Surrogate-model predictions

formula, method, work of separation [J/m²]
CoSi2 (110) [Fm-3m]/W2B (001) [I4/mcm] junction, surrogate r²SCAN+rVV10, 5